Estimates for ideal, clean interfaces

ZrRh<sub>3</sub>(100) (Pm-3m)/Ir(100) (Fm-3m)
functional: ML-r²SCAN+rVV10
interfacial work of separation: 6.43 J m-2

RbSmSe<sub>2</sub>(10-14) (R-3m)/AgGaTe<sub>2</sub>(110) (I-42d)
functional: ML-r²SCAN+rVV10
interfacial work of separation: 0.39 J m-2

Cu(110) (Fm-3m)/CoSi<sub>2</sub>(110) (Fm-3m)
functional: ML-r²SCAN+rVV10
interfacial work of separation: 3.05 J m-2

Pd<sub>2</sub>Si(0001) (P-62m)/NbP(001) (I4<sub>1</sub>md)
functional: ML-r²SCAN+rVV10
interfacial work of separation: 3.91 J m-2

TiB(001) (Pnma)/Li<sub>2</sub>PdO<sub>2</sub>(001) (Immm)
functional: ML-r²SCAN+rVV10
remark: this method failed a lab check: work of separation
interfacial work of separation: 2.81 J m-2

Ag<sub>3</sub>Sn(001) (Pmmn)/TiC(100) (Fm-3m)
functional: ML-r²SCAN+rVV10
interfacial work of separation: 1.59 J m-2

LaPb<sub>3</sub>(100) (Pm-3m)/W(110) (Pm-3n)
functional: ML-r²SCAN+rVV10
interfacial work of separation: 2.74 J m-2

Ti<sub>3</sub>InN(111) (Pm-3m)/K<sub>2</sub>S(111) (Fm-3m)
functional: ML-r²SCAN+rVV10
remark: this method failed a lab check: work of separation
interfacial work of separation: 0.41 J m-2

Cr<sub>3</sub>C(001) (Pnma)/W(100) (Im-3m)
functional: ML-r²SCAN+rVV10
interfacial work of separation: 6.02 J m-2

Ni<sub>3</sub>Sn<sub>4</sub>(001) (C2/m)/CrB(111) (Cmcm)
functional: ML-r²SCAN+rVV10
interfacial work of separation: 2.77 J m-2

P-6m2 TaN(11-20) on Fm-3m ScSb(100)
functional: ML-r²SCAN+rVV10
interfacial work of separation: 2.23 J m-2

PdCoO<sub>2</sub>(01-12) (R-3m)/TaSe<sub>3</sub>(001) (P2<sub>1</sub>/m)
functional: ML-r²SCAN+rVV10
interfacial work of separation: 0.63 J m-2